Estimates, from a fitted model

Each compound, then its ML-estimated transverse sound speed [km s⁻¹]
BaCu(GeO<sub>3</sub>)<sub>2</sub>, 2.55
Ba<sub>0.92</sub>Sb<sub>3.2</sub>Sn<sub>8.8</sub>Pd<sub>4</sub>, 1.98
Ba<sub>2</sub>S<sub>3</sub>O<sub>11</sub>, 2.13
Ge<sub>2</sub>La, 1.97
Dy<sub>4</sub>Te<sub>3</sub>Se<sub>4</sub>, 1.89
titanium gallium arsenide Ti<sub>2</sub>GaAs, 3.32
Hf-Ce compound Hf<sub>0.98</sub>Ce<sub>0.02</sub>, 2.07
Sr<sub>5</sub>Mn<sub>5</sub>As<sub>4</sub>O<sub>5</sub>, 2.78
magnesium gallium cobalt selenide MgGa<sub>1.98</sub>Co<sub>0.02</sub>Se<sub>4</sub>, 2.07
Ho-Ti compound Ho<sub>0.95</sub>Ti<sub>0.05</sub>, 1.78
lithium cadmium beryllium phosphide Li<sub>0.2</sub>Cd<sub>0.95</sub>Be<sub>0.05</sub>P<sub>2</sub>, 2.53
As<sub>0.98</sub>P<sub>0.02</sub>Cl<sub>3</sub>, 1.41
Eu-Gd-Ni compound Eu<sub>1.98</sub>Gd<sub>0.02</sub>Ni<sub>17</sub>, 2.73
PrGaSi, 3.01
Ir2Ru, 3.43
Pt0.4Ti0.6C0.97, 3.50
Mn<sub>1.071</sub>Ag<sub>0.02</sub>Cd<sub>0.0004</sub>Hg<sub>0.0085</sub>Te, 1.85
tin titanium oxide Sn<sub>0.25</sub>Ti<sub>0.75</sub>O<sub>2</sub>, 4.59
ScSbN, 2.76
Bi<sub>2</sub>AsO<sub>2</sub>, 1.79
copper silver indium telluride Cu<sub>0.56</sub>Ag<sub>0.44</sub>InTe<sub>2</sub>, 1.69
Re0.4Al0.6, 3.54
Zn<sub>3</sub>Al<sub>2</sub>Si<sub>3</sub>O<sub>12</sub>, 4.36
MgHgGe<sub>2</sub>P<sub>4</sub>, 2.80
calcium manganese silver antimonide Ca<sub>2</sub>MnAgSb<sub>3</sub>, 2.11
Cu<sub>2.7</sub>Ag<sub>0.3</sub>SbSe<sub>4</sub>, 1.95
europium scandium oxide Eu<sub>4</sub>Sc<sub>2</sub>O<sub>9</sub>, 3.16
Sr<sub>3</sub>Cr<sub>2</sub>(SiO<sub>4</sub>)<sub>3</sub>, 4.14
SrH4SeO6, 2.20
SmAgSe2, 1.88
lithium silver bromide Li<sub>0.9</sub>Ag<sub>0.1</sub>Br, 1.82